None of the values below was calculated or measured; each is a machine-learned estimate of what the named method would yield. Some random noise has been added.

With exchange and correlation described by surrogate r2SCAN, the segregation energy (best interface site versus semiconductor bulk, negative values favour pile-up) for one Ag atom in an interstitial position sitting between the LaGe film and the Si(001) surface (remark: an idealized interface) is -1.89 eV.
For one Cu atom in an interstitial position at the amorphous Zr0.9Y0.1O1.95/Si(001) interface (remark: an idealized interface; a learned potential made the glass), we find the surrogate r2SCAN interfacial dopant segregation energy to be -0.4 eV.
System: interstitial Ni placed at the Ni2Si-on-Ge(001) interface (remark: an idealized interface); functional: surrogate r2SCAN; interface segregation energy (referenced to the dopant inside the semiconductor, negative if the best interface site attracts it): -1.6 eV.
Q: What is the surrogate r2SCAN segregation energy (final minus initial energy as the dopant leaves the semiconductor interior for the best interface site) for the Co interstitial at the boundary between Ge(110) and a film of Hf (remark: an idealized interface)? A: -3.10 eV.
For one Cl atom in an interstitial position at the interface that Si(001) forms with Er5Si3 (remark: an idealized interface), the surrogate r2SCAN interfacial dopant segregation energy is -6.3 eV.
The short answer is that the surrogate r2SCAN dopant segregation energy (positive if the dopant prefers the semiconductor interior to every interface site) for one H atom in an interstitial position at the plane of contact between Zr and Ge(001) (remark: an idealized interface) is -1.34 eV.
Going by surrogate r2SCAN, the bulk-to-interface segregation energy for one Sn atom in place of a host Si atom at the HfGe2 (C49)/Si(001) interface (remark: an idealized interface) should be -0.78 eV.
